Values estimated by a neural network for known or invented materials (not simulated directly)

Ga$_{3}$CoO$_{6}$ (space group P$\bar{1}$); ML-HSE; electronic permittivity: 4.17
Y$_{2}$Sc$_{2}$Al$_{9}$Cu$_{5}$Si$_{3}$Sn (space group P$\bar{4}$m2); ML-r²SCAN; bulk modulus: 103 GPa
SnPt$_{8}$ (space group I4/mmm); ML-r²SCAN; shear modulus: 56 GPa
CaHf$_{0.25}$Ti$_{0.75}$O$_{3}$/KNb$_{0.5}$Sb$_{0.5}$O$_{3}$ interface grown on AgNbO$_{3}$(001); an ML model of a dielectric-dependent hybrid + SOC (remark: this method failed a lab check); electron barrier from the first layer into the second: 0.32 eV